This document contains no calculations or measurements, only machine-learned estimates of what each named method would give. Some random noise has been added.

The surrogate HSE06 data give the neutral-pair binding energy (positive when the pair is more stable than its separate neutral parts) for an interstitial Li atom and Ni occupying one Ge site side by side in Ge as 1.4 eV.
In the case of substitutional La on the Ge site directly beside Re on the Ge sublattice in germanium, the neutral complex binding energy from surrogate HSE06 is 1.6 eV.
Method: surrogate HSE06; property: attachment energy (one extra neutral interstitial joining a neutral cluster, positive if bound); structure: an interstitial Cu atom held at a monovacancy with one Se substituted in its first shell in Ge (Fd-3m); value: 3.74 eV.
For the complex formed when the Zn interstitial joins the Be3V cluster in Si, the interstitial trapping energy (energy before capture minus energy after, neutral charge states throughout) at the surrogate HSE06 level of theory is 3.2 eV.
The value we adopt for the surrogate r2SCAN energy of segregation (dopant at the optimal interface site minus dopant in the semiconductor) of substitutional P sitting between the amorphous Lu0.8Nb0.2O1.7 film and the Ge(001) surface (remark: an idealized interface; a learned potential made the glass) is about -0.86 eV.
The surrogate HSE06 result for the total binding energy (neutral cluster relative to all its separate neutral parts, positive if bound) of a vacancy with one N and one Ga on neighbouring lattice sites in germanium is about 2.29 eV.
For the Pt(111)-on-rutile-type TiO2(110) interface carrying O impurities at 9.1e14 cm⁻² (remark: not checked against measurements), the surrogate r2SCAN relaxed film-substrate work of separation is 0.4 J/m2.
With surrogate r2SCAN, the work of separation for the Ir(111)-on-β-YF3-type YF3(111) interface carrying B impurities at 5.0e14 cm⁻² (remark: not checked against measurements) is 0.4 J/m2.
When the W_i defect immediately neighbouring one Pd atom in an interstitial position in bulk 2H-WSe2 is treated with surrogate HSE06, the pair binding strength (energy by which the neutral pair lies below its separate neutral constituents) is about 0.2 eV.
For the Al(111)/AlF3(01-12) (rhombohedral trifluoride structure) interface after the addition of 1.2e15 Al atoms per square centimetre (remark: not checked against measurements), the surrogate r2SCAN film-substrate work of separation (including relaxation, with the impurity remaining on the surface where it is more stable) is 0.48 J/m2.
System: C on a host lattice site placed at the amorphous Zr0.8Sc0.2O1.9-on-Ge(001) interface (remark: an idealized interface; a learned potential made the glass); functional: surrogate r2SCAN; segregation energy (final minus initial energy as the dopant leaves the semiconductor interior for the best interface site): -1.1 eV.
The predicted interface segregation energy (referenced to the dopant inside the semiconductor, negative if the best interface site attracts it) for one B atom in an interstitial position at the interface between PtGe (MnP type) and Si(111) (remark: an idealized interface), using surrogate r2SCAN, is about -2.4 eV.
The interface segregation energy (lowest-energy interface site minus semiconductor bulk site) for Co at an interstitial site at the buried interface of VSi2-covered Si(110) (remark: an idealized interface), according to surrogate r2SCAN, is -2.3 eV.
The neutral-interstitial binding energy that surrogate HSE06 assigns to an extra Au atom between lattice sites attached to a vacant site bordered by three Bi in substitutional positions in silicon is 2.4 eV.
In the case of the interface between Al(001) and Al-ended aluminium diboride-type AlB2(0001) containing Mg at 3.2 atoms per nm² (remark: this method has passed no lab check, and failed one on pairs that react), the relaxed interfacial work of separation from surrogate r2SCAN+rVV10 is 1.85 J/m2.
